InGaP (In fraction 0.5)/In₀.₃₇₅Al₀.₃₁₂₅Ga₀.₃₁₂₅P on In₀.₃₇₅Ga₀.₆₂₅As(001) / ML-HSE06+SOC (remark: this method failed a lab check) / valence band lineup (In₀.₅Ga₀.₅P measured from In₀.₃₇₅Al₀.₃₁₂₅Ga₀.₃₁₂₅P): 0.11 eV
yttrium sulfofluoride in P3m1 / ML-r2SCAN+rVV10 / electron band mass: 0.79 m_0
CuCaAs2O7 in P-1, (010) surface / ML-r2SCAN+U+rVV10 / surface energy σ: 0.66 J/m²
NaCa₃OsO₆ in R3̄c, neutral sodium vacancy (V_{Na}), Na-rich / ML-r²SCAN / ΔEf: 2.86 eV